Estimates, from a fitted model

For each compound: ML-estimated band gap [electron volts]; ML-estimated bulk modulus B [GPa]
Pb₀.₉₄Cd₀.₀₆I₂ 2.45 15.3
In0.3As0.7Sb2S4Cl 1.80 24.3
Mn0.91Zn0.09SiN2 (Pna21) 3.59 184
La₄LiNb₃O₁₂ 1.27 135
CaIn₂Se₄ 2.16 36.7
Ba5As3O12F 5.48 69
K₆NiO₁₀Te₂ 2.97 57
ClSi₂Tb₃Te₈ 1.08 36.7
Bi₃NaO₅ 2.74 38.8
AlP₀.₀₄N₀.₉₆ 5.59 202
MoNa₂Se₄ 1.67 18.2
GaS₄SiTl 3.04 26.4
MoO₇STi₂ 2.40 47.2
AsBrCd₃S₄ 2.54 35.5
Cs6SI4 (P4/mnc) 3.79 12.3
In₀.₃Ga₁.₇O₃ 4.44 173
Bi₂S₆SnTl₂ 1.03 32.3
Al₀.₇Ga₀.₃AgSe₂ 2.33 55
Hg₃O₀.₀₈S₁.₉₂Cl₂ 2.69 27.1
BiCuP₂S₆ 1.48 32.5
NiSe₀.₉₈Mo₀.₀₂O₄ 3.57 73
AgK₂PS₄ 2.79 23.0
DyRb₃Se₂Te 2.44 19.9
Mg₁.₉₆SiS₀.₀₄ 0.88 55